Machine-learning estimates, not calculations

Pd(111) in contact with LaAlO3(10−14) (rhombohedral perovskite type) was studied in ML-estimated r²SCAN+rVV10 (remark: this method failed a lab check: a work of adhesion's change between two substrates), where its W_sep equals 1.4 J/m2.